ML estimates for materials that may not exist

Formula; Symmetry; Theory; Remark; Result
Ag3Zn on an a-HfO2 substrate, interfacial oxygen 4.5 nm⁻²; -; ML-r2SCAN meta-GGA; a learned potential made the glass; W_sep (unrelaxed) 3.2 J/m^2
monolayer BiOI on ZrSiSe; -; ML-r²SCAN+rVV10; -; W_ad (unrelaxed) 0.2 J/m^2
Mg2Zr3Ti3C4N4; I-4m2; ML-r2SCAN meta-GGA; -; room-temperature resistivity 34 μΩ·cm
crystalline NbZrN2 on amorphous Al2O3 with 7 O/nm² between them; -; ML-r2SCAN meta-GGA; a learned potential made the glass; W_sep (unrelaxed) 4.0 J/m^2
Immm Na2PtO2(010) on P21/c Ag2SiS3(001), fit 2; -; ML-r²SCAN+rVV10 with HSE06 band edges; -; VBM of Na2PtO2 relative to Ag2SiS3 0.9 eV
Hg0.0625Cd0.9375S–In0.5Al0.5As heterointerface on GaSb(001); -; ML-HSE06 with spin–orbit coupling; this method failed a lab check; CBM of In0.5Al0.5As relative to Hg0.0625Cd0.9375S 0.4 eV
B in Ir at 450 K; -; ML-r2SCAN meta-GGA; -; free energy of grain boundary segregation -1.7 eV
As2 Ba3 Ni1 O9; P63mc, no. 186; ML-r²SCAN+U; -; E_form -2.3 eV atom⁻¹